Values estimated by a neural network

ML-r²SCAN run on Au6MgCa2 [P-3m1] finished: formation energy = -0.62 eV/atom
ML-r²SCAN run on Li3LaBiRh3Se3 [R-3m] finished: formation energy = -0.94 eV/atom
ML-r²SCAN run on Sc3Fe3Al2Te [Pmma] finished: formation energy = -0.43 eV/atom
ML-r²SCAN run on Ru3Ti2Zr [Cmmm] finished: formation energy = -0.75 eV/atom
ML-r²SCAN run on BiCaNa [P-62m] finished: formation energy = -0.85 eV/atom
ML-r²SCAN run on Al4Mg4Cd3Te12 [P1] finished: formation energy = -0.68 eV/atom
ML-r2SCAN+rVV10 run on Rb2C6O4Br2·2H2O [P21/c] finished: formation energy = -0.89 eV/atom
ML-r2SCAN+U run on VZnNaF6 [P-31c] finished: formation energy = -3.00 eV/atom